* LiSbSe2 (Pnma), (100) surface: ML-r2SCAN+rVV10 E_vac − E_VBM 5.29 eV